Crystal; Space group; System; Method; Remark; Result
In0.4375Ga0.5625Sb/In0.125Ga0.875Sb on GaAs(001); -; -; ML-HSE06 + spin-orbit coupling; this method failed a lab check; electron barrier from the first layer into the second 0.19 eV
amorphous B70Si12H18 at 1.985 g/cm³; -; -; ML-r2SCAN+rVV10; a learned potential made the glass; Young's modulus 164 GPa
Ba2SnSiAs4; I-4, tetragonal; -; ML-GW (G0W0 from HSE06); -; predicted band gap 1.52 eV
Pt3ScO6; Cmmm, orthorhombic; -; ML-DFT (r2SCAN); -; predicted band gap 0.00 eV
Ag2SnSe2S; Cmc21; -; ML-r2SCAN+rVV10; -; bulk modulus 52 GPa
Ti3BeN; Cmcm; (130) surface; ML-DFT (r2SCAN); -; work function 4.02 eV
FeSnGeO5; Cmcm, orthorhombic; -; ML-PBEsol+U; -; static permittivity 12.0
LiZnAlS3; Cc, monoclinic; (010) face; ML-DFT (r2SCAN); -; ionization potential 6.54 eV
Ba2CaMoO6; P21/c; -; ML-hybrid DFT (HSE06); -; electronic permittivity 4.23
In0.375Ga0.625As0.375Sb0.625/AlxGa1−xSb (x = 0.875) interface, pseudomorphic on InP(001); -; -; ML-HSE06 + spin-orbit coupling; this method failed a lab check; hole barrier from the first layer into the second 0.19 eV
Pr3Y3Hf4O8; Cmmm, orthorhombic; (010) face; ML-DFT (r2SCAN); -; surface energy 1.17 J/m²
Sr6Ca2YO9; Fm-3m; -; ML-r2SCAN+rVV10; -; energy of formation -3.07 eV per atom
K3Na9At4Cl8; Cmc21, orthorhombic; -; ML-r2SCAN+rVV10; -; predicted band gap 3.46 eV
ErRu3Si2; Imma; -; ML-DFT (r2SCAN); -; bulk modulus 198 GPa
LiWO2(AsO4); P21, monoclinic; -; ML-DFT (r2SCAN); -; mean electron mass 2.40 electron masses
perovskite Ti3AlN(111) on top of orthorhombic Tl2BeF4(100); -; -; ML-r2SCAN+rVV10 with HSE06 band edges; this method failed a lab check; electron barrier 1.79 eV